Throughout this document, values are a machine-learned model's estimates of what the named functional would produce, not calculations or measurements. Some random noise has been added.

The ML-HSE06 functional places the binding energy (drop in energy from two distant neutral defects to one neutral pair) for an extra B atom between lattice sites paired with an interstitial Hf atom at nearest-neighbour distance in BAs at about 1.7 eV.
Estimated defect-defect binding energy for the Se-on-C substitution directly beside H at a site normally held by C in 3C-SiC (remark: all defects neutral) (ML-HSE06): 3.1 eV.
Modelling one Cr atom in an interstitial position captured by the V_O defect in TiO2 (I41/amd) with ML-HSE06, one finds that the pair binding strength (energy by which the neutral pair lies below its separate neutral constituents) is about 0.27 eV.
Result for P substituting for Sn and C on the O sublattice in adjacent positions in the SnO (P4/nmm) lattice, ML-HSE06 level, binding energy (energy released when two neutral defects form a neutral pair): about 1.3 eV.
